Estimates, from a fitted model

Columns: ML-estimated formation enthalpy [eV/atom]; ML-estimated melting point [K]; ML-estimated Debye θ [K]; ML-estimated bulk modulus B [GPa]; ML-estimated atomic volume [Å³]
Fe3Se2 = -0.28 1200 257 58 15.97
RbCa4Na3As4 = -1.0 1400 284 36 27.0
Mg2Fe11 (Pm-3) = 0.04 1400 410 120 12.91
Y0.95Al0.05F3 = -4.4 1400 440 100 12.39
Ge3Al2 = -0.05 700 328 71 19.58
HfAl1.8Zn1.2 = -0.44 1500 404 110 16.64
RbInSb2Se2Br6 = -0.9 630 132 15 32.7
Sn0.81Se1.2S0.8 = -0.41 840 195 27 25.4